# Approximate values from a learned model

AgMgHgSiSe4 [I-4], N incorporated on the Se sublattice, at the defect's most favorable μ limit
functional: ML-r2SCAN with HSE06 band edges
remark: further charges may be stable
midgap formation energy: 3.03 eV

a-Sn0.68Si0.32O2
functional: ML-r2SCAN+rVV10
remark: a learned potential made the glass
mass density: 5.09 g/cm^3

amorphous Si78Hf22 oxynitride with 39% N
functional: ML-DFT-r2SCAN
remark: a learned potential made the glass
ε_s: 8.3

zirconyl oxalate (ZrO(C2O4)) [Pnma], (C_Zr + Zr_C) defect complex, charge: 0
functional: ML-DFT-r2SCAN
swap energy ΔE_swap for two nearby atoms: 5.49 eV

RaSn(010) surface [Cmcm]
functional: ML-DFT-r2SCAN
work function Φ: 1.72 eV

ZnBe3Se4 [P-43m]
functional: ML-DFT-r2SCAN
mean linear CTE at 300 K: 7.9 ppm/K

ZrGe2 on ZnO(10-10)
functional: ML-DFT-r2SCAN
energy per unit interface area: -1.46 J/m2

Cr2Te2Se4N3(021) surface [Cmcm]
functional: ML-r2SCAN+rVV10
surface energy σ: 0.36 J/m2